Al2 Ga1 Pt3 Y5 Zn2 [P-1, No. 2] | ML-DFT-r2SCAN | resistivity times mean free path: 20.8 ×10⁻¹⁶ Ω m²